crystal & space group & case & theory & remark & result \\
\hline
Hf$_{4}$NiSb$_{2}$Pd & Cmcm, no. 63 & - & ML-DFT (r2SCAN) & - & electron-phonon resistivity at 300 K 66 uOhm cm \\
Y$_{4}$PtGa & P4/mcc, no. 124 & (310) slab & ML-DFT (r2SCAN) & - & work function φ 3.24 eV \\
Ga$_{0.625}$Al$_{0.375}$As/Ga$_{0.0625}$Al$_{0.9375}$As interface grown on Ge(110) & - & - & ML-HSE06+SOC & this method failed a lab check & valence band step from the second layer to the first layer 0.34 eV \\
aluminum & - & single nickel impurity atom & ML-DFT (r2SCAN) & - & ΔH$_{sol}$ (elemental solute reference) -0.92 eV \\
NiCu5In2 & P4/mmm & - & ML-hybrid DFT (HSE06) & - & estimated energy gap 0.00 eV \\
niobium & - & single antimony impurity atom & ML-DFT (r2SCAN) & - & ΔH$_{sol}$ (elemental solute reference) -1.06 eV \\
F in Mo at 400 K & - & - & ML-DFT (r2SCAN) & - & grain boundary segregation free energy -2.68 eV \\
Rb$_{2}$KVF$_{6}$ & R$\bar{3}$m, no. 166 & - & ML-r²SCAN+U and HSE06 & - & electronic dielectric constant 2.08 \\